Values estimated by a neural network for real and hypothetical materials.

Q: What does ML-r2SCAN+rVV10 with HSE06 band edges give for fcc Au(111) on top of cubic MgSe2(100) (remark: this method failed a lab check)?
A: The Ec − EF at the interface is 1.51 eV.

Task: estimate the ML-r²SCAN result for Cs3YAu6Se9S3(110) in Fddd, No. 70.
Answer: E_vac − E_VBM 4.89 eV

Task: estimate the ML-r2SCAN+rVV10 result for the (110) surface of NaAlGe2O6 in C2/c.
Answer: E_vac − E_VBM 7.60 eV

Q: What does ML-r²SCAN give for Sc5Li2C7(010) in Cmmm, No. 65?
A: The specific surface energy is 1.11 J m⁻².

Task: estimate the ML-r2SCAN+rVV10 with HSE06 band edges result for orthorhombic SrSnO3(010) grown on cubic SrTiO3(110).
Answer: VBM of the film relative to the substrate -0.44 eV

Q: What does ML-r2SCAN+rVV10 give for BiTiAs(112) in I4/mmm, No. 139?
A: The WF is 4.39 eV.

Q: What does ML-HSE give for LaK2BiO2Se2 in P4mm, No. 99?
A: The ε_inf is 5.65.

Q: What does ML-r2SCAN with HSE06 band edges give for a Mg dopant on a Tb site in alpha-terbium sesquisulfide (in the growth that favours it most) (remark: further charges may be stable)?
A: The midgap formation energy is 1.03 eV.

Task: estimate the ML-PBE0 result for beryllium iodide in P213, No. 198.
Answer: ε_inf 3.36

Task: estimate the ML-HSE06 with spin–orbit coupling result for the AlxGa1−xAs (x = 0.5625)/In0.375Al0.125Ga0.5As0.5625P0.4375 heterojunction grown on GaAs(001) (remark: this method failed a lab check).
Answer: VBM of the first layer relative to the second layer -0.13 eV

Task: estimate the ML-r2SCAN+rVV10 result for CuAlCOI4 in P-1.
Answer: B0 9.8 GPa

Q: What does ML-r2SCAN on a learned potential's paths give for migration of the Al vacancy in LaAlSi in I41md, No. 109 (path: the easiest)?
A: The diffusion barrier is 1.07 eV.

Task: estimate the ML-r2SCAN+rVV10 with HSE06 band edges result for the Se vacancy in ordered Al2Ge0.125Si0.875Se in I-4, No. 82 (in the growth that favours it most) (remark: further charges may be stable).
Answer: midgap formation energy 2.42 eV

Q: What does ML-r²SCAN give for nickel hydrogencyanamide in Pnnm, No. 58 (at 300 K)?
A: The isotopically pure lattice thermal conductivity is 5.6 W/(m K).

Task: estimate the ML-r2SCAN+rVV10 with HSE06 band edges result for orthorhombic Si2N2O(110) grown on orthorhombic SrSnO3(010).
Answer: VBM of the film relative to the substrate 0.63 eV

Q: What does ML-r²SCAN give for Pr9Y3ScAl15O42 in Pm, No. 6?
A: The isotropic average of the lattice thermal conductivity tensor at 300 K without isotopic disorder (phonon Boltzmann equation, r2SCAN meta-GGA) is 6.9 W/(m K).